Estimated by a model fitted to DFT

formula & symmetry & system & theory & result \\
\hline
bixbyite In2O3 & Ia-3 & Ca on In's site next to Ca on In's site & ML-predicted HSE06 & E$_{b}$ for Fermi level at the conduction band minimum (energy released on pairing) -0.46 eV \\
IGZO (InGaZnO$_{4}$) & P2/m & $\mathrm{Be_{Zn}}$–$\mathrm{Li_{Zn}}$, an ordered alloy & surrogate HSE06 & E$_{b}$ for $\mathrm{Be_{Zn}}$[0] + $\mathrm{Li_{Zn}}$[-] -> ($\mathrm{Be_{Zn}}$-$\mathrm{Li_{Zn}}$)[-] (energy released on pairing) 0.05 eV \\
B3 aluminum arsenide & - & $\mathrm{Mg_{Al}}$–$\mathrm{N_{i}}$ & estimated HSE06 & E$_{b}$ for $\mathrm{Mg_{Al}}$[-] + $\mathrm{N_{i}}$[+] -> ($\mathrm{Mg_{Al}}$-$\mathrm{N_{i}}$)[0] (energy released on pairing) 0.76 eV \\
cubic Sc2O3 & Ia-3 & B on Sc's site next to Si on O's site & estimated HSE06 & E$_{b}$ for $\mathrm{B_{Sc}}$[0] + $\mathrm{Si_{O}}$[0] -> ($\mathrm{B_{Sc}}$-$\mathrm{Si_{O}}$)[0] (energy released on pairing) 2.47 eV \\
zinc-blende InP & F-43m & P on In's site next to interstitial F & surrogate HSE06 & E$_{b}$ for Fermi level at the valence band maximum (energy released on pairing) 0.25 eV \\
wurtzite aluminum nitride & - & $\mathrm{As_{N}}$–$\mathrm{In_{Al}}$ & ML-predicted HSE06 & E$_{b}$ for Fermi level at the conduction band minimum (energy released on pairing) -0.07 eV \\
monoclinic HfO2 & P21/c & Zr on Hf's site next to interstitial K & ML-estimated HSE06 & E$_{b}$ for Fermi level at the conduction band minimum (energy released on pairing) 0.27 eV \\
hafnium silicate (HfSiO$_{4}$) & I4$_{1}$/amd & $\mathrm{Zr_{Hf}}$–$\mathrm{V_{Hf}}$ & surrogate HSE06 & E$_{b}$ for neutral pair from neutral constituents (energy released on pairing) 0.05 eV \\